# Estimates from a network trained on simulations

When ScZr4Te8 [C2/m] is calculated with ML-r²SCAN, quasi-harmonic to first order, the direction-averaged linear expansion coefficient α$_{L}$(300 K) computed with the r2SCAN functional is 12.9 ×10⁻⁶ K⁻¹.

We ran ML-r²SCAN with HSE06's shift on amorphous In20Sb21Se59 (remark: a learned potential made the glass; this method failed a lab check) and found that its predicted Tauc-plot optical bandgap is 1.35 eV.